1. VPbTlO4 (space group Pnma): ML-r2SCAN minimum lattice thermal conductivity 0.483 W/(m K)
2. HfTaIr6 (space group Fm-3m): ML-r2SCAN (remark: probably metallic, and in good metals electrons carry most of the heat) minimum lattice thermal conductivity 1.06 W/(m K)
3. Au6Pb2Cu6Al5Mg (space group P3m1): ML-r2SCAN (remark: probably metallic, and in good metals electrons carry most of the heat) minimum lattice thermal conductivity 0.605 W/(m K)
4. I6RhAl (space group P4/n): ML-r2SCAN minimum lattice thermal conductivity 0.244 W/(m K)
5. Au3AgSr2 (space group P4mm): ML-r2SCAN (remark: probably metallic, and in good metals electrons carry most of the heat) minimum lattice thermal conductivity 0.361 W/(m K)
6. Al2Au2Zr (space group P4/nmm): ML-r2SCAN (remark: probably metallic, and in good metals electrons carry most of the heat) minimum lattice thermal conductivity 0.676 W/(m K)
7. HfZr3Zn16Ga4 (space group Cm): ML-r2SCAN (remark: probably metallic, and in good metals electrons carry most of the heat) minimum lattice thermal conductivity 0.97 W/(m K)
8. TiNb2Ge2 (space group P4/mbm): ML-r2SCAN (remark: probably metallic, and in good metals electrons carry most of the heat) minimum lattice thermal conductivity 1.21 W/(m K)
9. Ni13Fe2La2 (space group P-1): ML-r2SCAN (remark: probably metallic, and in good metals electrons carry most of the heat) minimum lattice thermal conductivity 1.07 W/(m K)
10. Ti4Si2Se2S9 (space group P4/mmm): ML-r²SCAN+rVV10 (remark: probably metallic, and in good metals electrons carry most of the heat) minimum lattice thermal conductivity 0.733 W/(m K)
11. La6AsP4 (space group Cmcm): ML-r2SCAN (remark: probably metallic, and in good metals electrons carry most of the heat) minimum lattice thermal conductivity 0.575 W/(m K)
12. Zr3TiO8 (space group P-43m): ML-r2SCAN minimum lattice thermal conductivity 1.57 W/(m K)
13. Y2SnN (space group R-3m): ML-r2SCAN (remark: probably metallic, and in good metals electrons carry most of the heat) minimum lattice thermal conductivity 0.827 W/(m K)
14. Al2MgSc3 (space group P4/mmm): ML-r2SCAN (remark: probably metallic, and in good metals electrons carry most of the heat) minimum lattice thermal conductivity 1.07 W/(m K)
15. Fe3TiTaB (space group P4/mmm): ML-r2SCAN (remark: probably metallic, and in good metals electrons carry most of the heat) minimum lattice thermal conductivity 1.53 W/(m K)
16. GaZr2 (space group I4/mcm): ML-r2SCAN (remark: probably metallic, and in good metals electrons carry most of the heat) minimum lattice thermal conductivity 0.829 W/(m K)
17. YScPdAu (space group F-43m): ML-r2SCAN (remark: probably metallic, and in good metals electrons carry most of the heat) minimum lattice thermal conductivity 0.562 W/(m K)
18. Pt3Rh3Cr2 (space group Pmmm): ML-r2SCAN (remark: probably metallic, and in good metals electrons carry most of the heat) minimum lattice thermal conductivity 1.05 W/(m K)
19. Ir2Zn (space group I4/mmm): ML-r2SCAN (remark: probably metallic, and in good metals electrons carry most of the heat) minimum lattice thermal conductivity 0.97 W/(m K)
20. AcPO3 (space group P63cm): ML-r2SCAN minimum lattice thermal conductivity 0.773 W/(m K)
21. Zr2CSe (space group R-3m): ML-r2SCAN (remark: probably metallic, and in good metals electrons carry most of the heat) minimum lattice thermal conductivity 1.25 W/(m K)
22. CdSiF6 (space group R-3): ML-r2SCAN minimum lattice thermal conductivity 0.819 W/(m K)
23. In3CoIr2Y3 (space group P-62m): ML-r2SCAN (remark: probably metallic, and in good metals electrons carry most of the heat) minimum lattice thermal conductivity 0.613 W/(m K)
24. PtGd2Si2 (space group C2/m): ML-r2SCAN (remark: probably metallic, and in good metals electrons carry most of the heat) minimum lattice thermal conductivity 0.708 W/(m K)